Machine-learning estimates for materials that may not exist:

crystal; symmetry; method; ε_ionic
Ni7GeO16; P-3m1; ML-r2SCAN+U and HSE06; 3.50
SrSe2O7; P-1; ML-DFT-r2SCAN; 2.80
CaU2Ti4O11; P213; ML-r2SCAN+U and HSE06; 19.7
Lu4Si6Bi6MoPb2O32; R-3; ML-DFT-r2SCAN; 26.7
MnP7O12; P1; ML-r2SCAN+U and HSE06; 2.81
NbInTeO6; P-31c; ML-r2SCAN+U and HSE06; 57
CaScO(AsO4); C2/c; ML-DFT-r2SCAN; 12.0
BaRaY2Bi2O8; P-4; ML-DFT-r2SCAN; 32.8
GaPF6; R-3; ML-DFT-r2SCAN; 11.7
La2FeTeO6; P1; ML-r2SCAN+U and HSE06; 17.2
NiI2; R-3m; ML-r2SCAN+U+rVV10 and HSE06; 1.72
AuLaO2; C2/m; ML-DFT-r2SCAN; 8.1
Ba4Bi2Te; I-42d; ML-r2SCAN and r2SCAN+rVV10; 9.6
Ca6ScAl3Sb8; P-3; ML-DFT-r2SCAN; 7.7
TlAlAsP; R3m; ML-r2SCAN and r2SCAN+rVV10; 3.24
Be2GeO4; I-4; ML-DFT-r2SCAN; 3.78